Estimates for ideal, clean interfaces

1. TmIn3(110) (Pm-3m) on MoGe2(001) (Pnma): ML-predicted r2SCAN+rVV10 interfacial work of separation 2.43 J m⁻²
2. WTe2(001) (Pmn21) on SrMg2N2(0001) (P-3m1): ML-predicted r2SCAN+rVV10 (remark: this method failed a lab check: work of separation) interfacial work of separation 0.63 J m⁻²
3. ZrO2(100) (Pca21) on BaTe(100) (Fm-3m): ML-predicted r2SCAN+rVV10 interfacial work of separation 0.86 J m⁻²
4. Pm(0001) (P63/mmc) on SmRh(111) (Pm-3m): ML-predicted r2SCAN+rVV10 interfacial work of separation 2.9 J m⁻²
5. P63/m Nb3S4(10-10) on Pm-3m LaPb3(110): ML-predicted r2SCAN+rVV10 interfacial work of separation 1.59 J m⁻²
6. VN(100) (Fm-3m) on GaAs(110) (F-43m): ML-predicted r2SCAN+rVV10 (remark: this method failed a lab check: work of separation) interfacial work of separation 0.78 J m⁻²
7. ScS(100) (Fm-3m) on ZnGa2O4(100) (Fd-3m): ML-predicted r2SCAN+rVV10 (remark: this method failed a lab check: work of separation) interfacial work of separation 2.25 J m⁻²
8. AuZn(100) (Pm-3m) on TeO3(01-12) (R-3c): ML-predicted r2SCAN+rVV10 (remark: this method failed a lab check: work of separation) interfacial work of separation 3.83 J m⁻²
9. Zr2InN(0001) (P63/mmc) on MgBe2N2(0001) (P-3m1): ML-predicted r2SCAN+rVV10 (remark: this method failed a lab check: work of separation) interfacial work of separation 1.38 J m⁻²
10. P-6m2 NbN(10-12) on Pm-3m TiIr3(110): ML-predicted r2SCAN+rVV10 interfacial work of separation 5.36 J m⁻²
11. CaHBr(001) (P4/nmm) on Ba2CaWO6(110) (I4/m): ML-predicted r2SCAN+rVV10 interfacial work of separation 0.31 J m⁻²
12. Xe(100) (Fm-3m) on BeO(10-10) (P63mc): ML-predicted r2SCAN+rVV10 interfacial work of separation 0.17 J m⁻²
13. AgGaS2(110) (I-42d) on GaP(110) (F-43m): ML-predicted r2SCAN+rVV10 interfacial work of separation 0.86 J m⁻²
14. Pd(110) (Fm-3m) on TlBiS2(01-12) (R-3m): ML-predicted r2SCAN+rVV10 (remark: this method failed a lab check: work of separation) interfacial work of separation 2.3 J m⁻²
15. Zn(0001)–NbN(110) interface: ML-predicted r2SCAN+rVV10 (remark: this method has passed no lab check, and failed one on pairs that react) interfacial work of separation 2.21 J m⁻²
16. ScPt3(100) (Pm-3m) on TbZn(110) (Pm-3m): ML-predicted r2SCAN+rVV10 interfacial work of separation 4.05 J m⁻²
17. MoP2(021) (Cmc21) on MgO(100) (Fm-3m): ML-predicted r2SCAN+rVV10 (remark: this method failed a lab check: work of separation) interfacial work of separation 0.52 J m⁻²
18. AlSb(110) (F-43m) on RbSmO2(10-14) (R-3m): ML-predicted r2SCAN+rVV10 interfacial work of separation 0.72 J m⁻²
19. P6/mmm LaGa2(10-11) on Pm-3m TmIn3(111): ML-predicted r2SCAN+rVV10 interfacial work of separation 1.71 J m⁻²
20. Si(100) (Fd-3m) on K2Se3(010) (Cmc21): ML-predicted r2SCAN+rVV10 interfacial work of separation 1.72 J m⁻²
21. CuPd(110)–KMgF3(110) interface: ML-predicted r2SCAN+rVV10 (remark: this method failed a lab check: a work of adhesion's change between two substrates) interfacial work of separation 0.53 J m⁻²
22. I-42m NiSi3P4(100) on I4/mmm BaO2(001): ML-predicted r2SCAN+rVV10 interfacial work of separation 1.6 J m⁻²
23. Fe3O4(110) (Fd-3m) on Cs2ZrCl6(110) (Fm-3m): ML-predicted r2SCAN+rVV10 (remark: this method failed a lab check: work of separation) interfacial work of separation 0.45 J m⁻²
24. Pb(001)–SrVO3(110) interface: ML-predicted r2SCAN+rVV10 (remark: this method has passed no lab check, and failed one on pairs that react) interfacial work of separation 0.46 J m⁻²
25. Pm-3m Ti3AlN(100) on Pm-3m BaSnO3(100): ML-predicted r2SCAN+rVV10 (remark: this method failed a lab check: work of separation) interfacial work of separation 3.62 J m⁻²
26. ScB2(11-20) (P6/mmm) on BaAg5(11-21) (P6/mmm): ML-predicted r2SCAN+rVV10 interfacial work of separation 2.24 J m⁻²
27. Mg(0001)–NaF(001) interface: ML-predicted r2SCAN+rVV10 (remark: this method failed a lab check: a work of adhesion's change between two substrates) interfacial work of separation 0.25 J m⁻²
28. Pm-3m Ba3SnO(110) on Fm-3m ScS(100): ML-predicted r2SCAN+rVV10 interfacial work of separation 0.43 J m⁻²
29. Fd-3m LuIr2(110) on P4/mmm MnIr(112): ML-predicted r2SCAN+rVV10 interfacial work of separation 5.03 J m⁻²
30. Zr5Al3C(10-10) (P63/mcm) on Li2O(111) (Fm-3m): ML-predicted r2SCAN+rVV10 (remark: this method failed a lab check: work of separation) interfacial work of separation 0.69 J m⁻²
31. NbGe2(0001) (P6222) on HfS2(0001) (P-3m1): ML-predicted r2SCAN+rVV10 (remark: this method failed a lab check: work of separation) interfacial work of separation 0.79 J m⁻²
32. Fddd RuAl2(001) on Fm-3m Li3Sb(111): ML-predicted r2SCAN+rVV10 interfacial work of separation 1.05 J m⁻²